{"compound": "LaMg12", "space_group": "I4/mmm", "method": "ML-r2SCAN", "elastic constant (C12) [GPa]": 11}